# Properties predicted by machine learning

With ML-HSE06+SOC, we obtain for Zn0.875Cd0.125Se/AlAs0.5Sb0.5 on Al0.8125Ga0.1875Sb(001) (remark: this method failed a lab check) a valence band offset (Zn0.875Cd0.125Se relative to AlAs0.5Sb0.5) of -0.67 eV.
Calculations on the cubic SrS(100)/monoclinic Al2O3(100) heterojunction with ML-r2SCAN+rVV10 with HSE06 band edges yield a valence band offset (SrS relative to Al2O3) of 2.44 eV.
Calculations on an In0.3125Ga0.6875As0.1875Sb0.8125/In0.75Ga0.25As0.25P0.75 heterostructure, coherently strained to (110)-oriented InAs with ML-HSE06+SOC (remark: this method failed a lab check) yield a valence band offset (In0.3125Ga0.6875As0.1875Sb0.8125 relative to In0.75Ga0.25As0.25P0.75) of 0.71 eV.
With ML-DD-RSH-CAM, we obtain for a Cd substitutional on Zn in CuZn2AlTe4 (space group I-42m) (remark: further charges may be stable) a (-/0) CTL above the VBM of 2.27 eV.
With ML-HSE06+SOC, we obtain for a GeSn (6.25% Sn)/InGaAs (6.25% In) heterostructure, coherently strained to (001)-oriented InP (remark: this method failed a lab check) a valence band offset (Ge0.9375Sn0.0625 relative to In0.0625Ga0.9375As) of 0.51 eV.
Calculations on Ag3ZnIn (space group P21/m) with ML-r²SCAN yield an electron-phonon resistivity at 300 K of 7.8 μΩ cm.
With ML-r2SCAN with HSE06 band edges, we obtain for a N substitutional on O in Ca3Zn3Te2O12 (space group Ia-3d) (remark: further charges may be stable) a (-/0) CTL above the VBM of 2.68 eV.
With ML-r²SCAN, we obtain for Pd2Co4Ge3 (space group Cmce) a bulk modulus B0 of 169 GPa.
Calculations on a (100)-oriented surface of AlGaHgGeAs4 (space group P-1) with ML-r²SCAN yield a surface formation energy of 0.55 J/m2.
With ML-r2SCAN+rVV10, we obtain for BaSm2S4 (space group Pnma) an effective mass of electrons of 0.53 m0.
With ML-r2SCAN+rVV10, we obtain for TbTiTaN4 (space group Pnma) a bulk modulus B0 of 201 GPa.
With ML-r2SCAN with hybrid band edges, we obtain for amorphous Zr0.7Ti0.3O2 on 4H-SiC (remark: a learned potential made the glass; this method failed a lab check) a conduction band offset (Zr0.7Ti0.3O2 relative to 4H-SiC) of -0.04 eV.
Calculations on interstitial Pb in Li7U7In2Pb7S31 (space group P-42m) with ML-HSE (remark: further charges may be stable) yield a (0/+) CTL above the VBM of 1.60 eV.
Calculations on Ca3C18Th2 (space group P1) with ML-r2SCAN+rVV10 yield a G-modulus of 67 GPa.
Calculations on V4Ni3Cs (space group Pmm2) with ML-r²SCAN yield a plasma energy of 2.26 eV.
Calculations on Sn3Se8 (space group R-3) with ML-GGA-PBEsol yield a G-modulus of 15.1 GPa.
With ML-r²SCAN, we obtain for a (40-1)-oriented surface of AuBi2 (space group C2/m) a vacuum work function of 4.12 eV.
With ML-r²SCAN, we obtain for LiAg7Al8O16 (space group P1) an E_f of -2.17 eV/atom.
With ML-r2SCAN+rVV10, we obtain for Y5Zn6 (space group C2/m) an E_f of -0.34 eV/atom.
Calculations on AgIrS2 (space group R-3m) with ML-r²SCAN yield a high-frequency dielectric constant of 10.7.
Calculations on the (102) surface of LaVAl2 (space group Pmma) with ML-RPBE yield a RPBE ΔE_ads(*H) of -0.66 eV.
Calculations on c-BN(001) contacted by FeNi3 with ML-r2SCAN with HSE06 band edges (remark: this method failed a lab check) yield an electron barrier height of 3.49 eV.
Calculations on ZrNb4Cr3N8 (space group I4mm) with ML-GGA-PBEsol yield an E_f of -1.07 eV/atom.
Calculations on SrPd6In6 (space group Immm) with ML-r²SCAN yield a G-modulus of 38.3 GPa.
Calculations on the Y2O3(110)/Re(0001) interface with ML-r2SCAN+rVV10 with HSE06 band edges yield an electron barrier height of 2.15 eV.
With ML-r²SCAN, we obtain for Y5Ge3 (space group P63/mcm) an electron-phonon resistivity at 300 K of 118 μΩ cm.
Calculations on GaAlTeS (space group R3m) with ML-r2SCAN+rVV10 yield an E_f of -0.63 eV/atom.
With ML-r²SCAN, we obtain for LiYHfS4 (space group Pa-3) a valence-band hole effective mass of 0.98 m0.
With ML-r2SCAN with HSE06 band edges, we obtain for a Sb substitutional on Ge in GeO2 (space group P212121) (remark: further charges may be stable) a (-/0) CTL above the VBM of 3.84 eV.
Calculations on amorphous Sn72Mg16Ga10In2 oxide with ML-r2SCAN+rVV10 (remark: a learned potential made the glass) yield a modulus of elasticity of 129 GPa.
With ML-r²SCAN, we obtain for BaZn3O4 (space group Fmmm) an electronic contribution to the dielectric constant from r2SCAN of 4.21.
Calculations on DyCo2Mg2 (space group I4/mmm) with ML-r²SCAN yield a ħω_p (r²SCAN) of 3.08 eV.